ML estimates for known or invented materials.

According to ML-r2SCAN+rVV10, CsYSnS$_3$ (#63) (at 300 K) has a lattice thermal conductivity κ$_L$ for 100 nm grains of 1.30 W m⁻¹ K⁻¹.
According to ML-r2SCAN, Rb$_4$ZnHgPb$_2$ (#12) (at 300 K) has a lattice thermal conductivity κ$_L$ for 100 nm grains of 0.370 W m⁻¹ K⁻¹.
At the ML-r2SCAN level, CsSr(HSeO3)2Br (P2/c) (at 300 K) shows a lattice thermal conductivity κ$_L$ for 100 nm grains of 0.81 W m⁻¹ K⁻¹.
According to ML-r2SCAN, Mg$_7$Ge$_9$O$_{24}$ (#3) (at 300 K) has a lattice thermal conductivity κ$_L$ for 100 nm grains of 4.6 W m⁻¹ K⁻¹.
At the ML-r2SCAN level, Ag$_2$RhAuSe$_2$S$_2$ (#1) (at 300 K) shows a lattice thermal conductivity κ$_L$ for 100 nm grains of 1.14 W m⁻¹ K⁻¹.
According to ML-r2SCAN, Ca$_3$(SO$_4$)(TeO$_3$)$_2$ (#4) (at 300 K) has a lattice thermal conductivity κ$_L$ for 100 nm grains of 0.76 W m⁻¹ K⁻¹.
At the ML-r2SCAN level, RhAuF6 (R-3) (at 300 K) shows a lattice thermal conductivity κ$_L$ for 100 nm grains of 4.5 W m⁻¹ K⁻¹.
At the ML-r2SCAN level, CaPdI$_6$ (#148) (at 300 K) shows a lattice thermal conductivity κ$_L$ for 100 nm grains of 0.56 W m⁻¹ K⁻¹.
According to ML-r2SCAN+rVV10, SrCa$_2$Ag$_3$N$_3$ (#162) (at 300 K) has a lattice thermal conductivity κ$_L$ for 100 nm grains of 2.18 W m⁻¹ K⁻¹.
At the ML-r2SCAN level, CuTa$_2$(P$_2$O$_7$)$_3$ (#14) (at 300 K) shows a lattice thermal conductivity κ$_L$ for 100 nm grains of 1.10 W m⁻¹ K⁻¹.
According to ML-r2SCAN, CuCd$_3$InS$_5$ (#1) (at 300 K) has a lattice thermal conductivity κ$_L$ for 100 nm grains of 2.41 W m⁻¹ K⁻¹.
At the ML-r2SCAN level, B$_{10}$Te$_3$C$_5$S$_2$ (#122) (at 300 K) shows a lattice thermal conductivity κ$_L$ for 100 nm grains of 25.9 W m⁻¹ K⁻¹.